Estimates, from a fitted model

# ML-estimated mean atomic volume [Å³/atom]; ML-estimated bulk modulus [GPa]; ML-estimated thermal conductivity k [W/(m K)]
Sr3PrPt2O9 is 13.73, 138, 1.85
Eu2S3O12 is 13.37, 49.0, 3.91
Ge3Cl2O2 is 21.4, 18.6, 1.69
K4SiP4S12 is 25.7, 14.9, 1.03
SnPC3Br3F10 is 18.76, 8.3, 0.90
Ba0.94Pb0.06HBr is 26.2, 27.6, 1.22
K2MgH20C4N4 is 9.90, 13.5, 1.92
Yb2Te7Cl6 is 30.5, 24.3, 0.99
P31 LaSiBSe5 is 24.1, 45.1, 1.15
Sc2MoO6 (scandium molybdenum oxide) is 11.56, 168, 5.8
intermetallic Hf6TaPb2 is 21.6, 118, 10.5
Cr2Ag3P3S12 is 20.8, 32.3, 0.86
CoRbP2H5F4 is 12.64, 22.0, 1.35
P-62m SmPt0.97Eu0.03Mg is 22.0, 82, 12.6
GdAgB4 (gadolinium silver boride) is 11.25, 157, 21.9
tetragonal Mn2TmGe2 (manganese thulium germanide) (I4/mmm) is 17.08, 96, 5.3